ML estimates for known or invented materials (not calculations).

formula, symmetry, system, method, remark, result
Ca2Co3O8, P63mc, "(10-10) surface, from the bulk band edges", ML-r2SCAN+U, -, ionisation energy 5.47 eV
amorphous Si20As12Sb14Te41S13, -, -, ML-r2SCAN+D3, a learned potential made the glass, E_form -0.08 eV per atom
protactinium rhodium antimonide (Pa3Rh3Sb4), I-43d, Se_Sb, ML-DD-RSH-CAM, further charges may be stable, (0/+1) donor level above the valence band 0.58 eV
C30H30ClBrO6Se, P1, -, ML-r2SCAN+rVV10, -, average electron effective mass 10.7 m0
β-Ga2O3/β-Al1.25In0.5Ga0.25O3 heterostructure (substrate: β-In2O3(010)), -, -, an ML model of a dielectric-dependent hybrid + SOC, this method failed a lab check, VBM of β-Ga2O3 relative to β-Al1.25In0.5Ga0.25O3 0.22 eV
Cr, I41/amd, dilute Ga solute, ML-r²SCAN, -, solution energy relative to the elemental solute -0.19 eV
hafnium titanium iron telluride (HfTi36FeTe37), P-6m2, (11-21) face, ML-r2SCAN+rVV10, -, specific surface energy 1.07 J m⁻²
Al4SiC4, P63mc, B_C, ML-r2SCAN with HSE06 band edges, further charges may be stable, (−1/0) acceptor level above the valence band 0.37 eV
Cmmm Ta5B6(010)/P63/mmc BaNiO3(11-20) interface, -, -, ML-r2SCAN+rVV10 with HSE06 band edges, this method failed a lab check, n-type barrier height 0.48 eV
SnAs2O7, P21/c, -, ML-r²SCAN, -, effective hole mass 11.3 m0
Hf2N2S, P-3m1, Cl on S's site, ML-DD-RSH-CAM, further charges may be stable, (0/+1) donor level above the valence band 1.84 eV
"amorphous gallium-antimony-selenium (4 at.% Ga, 59 at.% Sb and 37 at.% Se)", -, -, ML-HSE, a learned potential made the glass, estimated bandgap without tail states 1.35 eV